Calculated results with some random noise added

silicon, Ge_Si-Pt_Si complex | approximate HSE06 | transition level above valence band (0/-1): 0.66 eV